# Machine-learning estimates for possibly hypothetical materials (not calculations)

Crystal  Functional  Density [g/cm³]
amorphous Si0.47Ta0.38Y0.15O1.54N0.38  an ML model of a learned potential  5.03
amorphous Te57Se25Sb18  an ML model of a learned potential  5.65
amorphous SiO2-TiO2-Al2O3-Ta2O5 (molar ratio 47.2:40.4:10.1:2.2)  an ML model of a learned potential  3.05
amorphous SiO2-MgO-Y2O3 (molar ratio 53.7:32:14.3)  an ML model of a learned potential  3.33
amorphous Sr0.57Si0.37Ti0.06O1.09N0.22  an ML model of a learned potential  3.87
amorphous Te46Ge20S17As9Sb8  an ML model of a learned potential  4.88
amorphous Se60Ge26As14  an ML model of a learned potential  4.13
amorphous SiO2-MgO (molar ratio 88:12)  an ML model of a learned potential  2.24
amorphous Ge45Se26S21As8  an ML model of a learned potential  4.19
amorphous La2O3-Al2O3-TiO2 (molar ratio 59.6:32.7:7.7)  an ML model of a learned potential  5.18
amorphous Si0.93Mg0.07O1.76N0.11  an ML model of a learned potential  2.29
amorphous SiO2-TiO2-La2O3 (molar ratio 67.3:30.6:2)  an ML model of a learned potential  2.72
amorphous SiO2-Ta2O5 (molar ratio 90.1:9.9)  an ML model of a learned potential  3.07
amorphous Te35Ge31S16Ga11As7  an ML model of a learned potential  4.84
amorphous MgO-Ta2O5-Al2O3 (molar ratio 75.8:14.3:9.9)  an ML model of a learned potential  4.76
amorphous SiO2-Y2O3-Ta2O5 (molar ratio 63.9:23.8:12.2)  an ML model of a learned potential  4.39
amorphous S47Ge22Te13Si11Sb7  an ML model of a learned potential  3.32
amorphous GeO2-SrO-MgO (molar ratio 76:12:12)  an ML model of a learned potential  3.59
amorphous Se60La35Mg5 oxide  an ML model of a learned potential  4.49
amorphous Si0.66Sc0.2Al0.14O1.09N0.49  an ML model of a learned potential  2.84
amorphous Al2O3-MgO-La2O3-SiO2 (molar ratio 36.5:49.6:9.5:4.4)  an ML model of a learned potential  3.51
amorphous Se68Ga16Te16  an ML model of a learned potential  4.63
amorphous Ta0.51Ge0.42Sr0.07O1.21N0.65  an ML model of a learned potential  6.03
amorphous Ge37Te33Se23Sb7  an ML model of a learned potential  5.16
amorphous Te73Sb15Si7Se5  an ML model of a learned potential  5.56
amorphous As51Ga49 oxynitride with 40% N  an ML model of a learned potential  4.32
amorphous Ga11Sb11Se63S15  an ML model of a learned potential  4.34
amorphous As76Ta19Y5 oxide  an ML model of a learned potential  4.40
amorphous Ga40Se33Ge27  an ML model of a learned potential  4.73
amorphous Ta47Sc42Sr11 oxide  an ML model of a learned potential  5.84
amorphous Ge10Ga11Se50S29  an ML model of a learned potential  3.62
amorphous GeO2-MgO (molar ratio 65:35)  an ML model of a learned potential  3.46